Estimates from a network trained on simulations for known or invented materials (not first-principles results).

Calculations on TlFeO(CO3) [P21212] with ML-r2SCAN+U yield an electron band mass of 12.5 m_0.
With ML-r2SCAN, we obtain for BaTi15O31 [P1] an electron band mass of 9.9 m_0.
Calculations on Fr2Ca3Cl8 [C2/m] with ML-r2SCAN+rVV10 yield an electron band mass of 0.47 m_0.
Calculations on KLiO2 [Cmme] with ML-r2SCAN yield an electron band mass of 1.07 m_0.
Calculations on C10H8Cl2Cu2Zn2 [P21/c] with ML-r2SCAN+rVV10 yield an electron band mass of 1.85 m_0.
With ML-r2SCAN, we obtain for SrSi2SnS6 [R-3m] an electron band mass of 0.69 m_0.
With ML-r2SCAN+rVV10, without spin-orbit coupling, over all directions, we obtain for Au2HfO4S [Pc] an electron band mass of 0.78 m_0.
With ML-r2SCAN+rVV10, we obtain for CsBeVGa2S6 [P1] an electron band mass of 10.4 m_0.
Calculations on BaHo2S4 [Pnma] with ML-r2SCAN+rVV10 yield an electron band mass of 0.50 m_0.
Calculations on Y2MnPdO6 [P21/c] with ML-r2SCAN yield an electron band mass of 1.95 m_0.
Calculations on NH4(HF)4F [I41/a] with ML-r2SCAN+rVV10 yield an electron band mass of 0.61 m_0.
With ML-r2SCAN+rVV10, we obtain for Tl2ReBr2Cl4 [I4/mmm] an electron band mass of 2.06 m_0.
With ML-r2SCAN, we obtain for Bi3(SeO6)(BO3) [P63] an electron band mass of 0.88 m_0.
Calculations on KAg [Fm-3m] with ML-r2SCAN+rVV10, without spin-orbit coupling, over all directions yield an electron band mass of 0.32 m_0.
With ML-r2SCAN, we obtain for SrK2CaF8 [P2/m] an electron band mass of 13.7 m_0.
With ML-r2SCAN, we obtain for NaNbO3 [P4/mbm] an electron band mass of 0.47 m_0.
With ML-r2SCAN, we obtain for Gd3InO6 [R3m] an electron band mass of 0.50 m_0.
With ML-r2SCAN+rVV10, we obtain for C8H7NO6 [P21/m] an electron band mass of 4.0 m_0.
With ML-r2SCAN+rVV10, we obtain for Pb3TiO5 [Pmm2] an electron band mass of 0.64 m_0.
Calculations on Rb2UI7 [I4/mmm] with ML-r2SCAN+rVV10 yield an electron band mass of 2.46 m_0.
Calculations on Rb2CaThTe4 [P2/m] with ML-r2SCAN+rVV10 yield an electron band mass of 0.69 m_0.
Calculations on Sr2Cu2CoO2Se2 [I4/mmm] with ML-r2SCAN yield an electron band mass of 1.12 m_0.
With ML-r2SCAN+rVV10, without spin-orbit coupling, over all directions, we obtain for Ca(OH)F [P63mc] an electron band mass of 0.55 m_0.
With ML-r2SCAN+rVV10, we obtain for Y4O4ICl3 [P4mm] an electron band mass of 0.95 m_0.